Estimated by a model fitted to DFT

{"formula": "HfZrO4", "sg": "Pc", "case": "Ba on Zr's site next to W on Hf's site, an ordered alloy", "xc": "ML-DFT-HSE06", "association energy for (Ba_{Zr}-W_{Hf})′′′ formed from Ba_{Zr}′′ + W_{Hf}′ (isolated defects minus complex) [eV]": -0.06}
{"formula": "α-quartz SiO2", "sg": "P3221", "case": "C on Si's site next to Fe on Si's site", "xc": "ML-estimated DFT-HSE06", "association energy for (C_{Si}-Fe_{Si})^• formed from C_{Si}^× + Fe_{Si}^• (isolated defects minus complex) [eV]": 0.75}
{"formula": "4H-carborundum", "case": "gallium-gallium pair (Ga_{C}–Ga_{C})", "xc": "ML-DFT-HSE06", "association energy for (Ga_{C}-Ga_{C})′ formed from Ga_{C}′ + Ga_{C}^× (isolated defects minus complex) [eV]": 0.44}
{"formula": "HfO2", "sg": "Pca21", "case": "Ni on Hf's site next to a vacancy of O", "xc": "ML-estimated DFT-HSE06", "association energy for Fermi energy at mid-gap (isolated defects minus complex) [eV]": 1.82}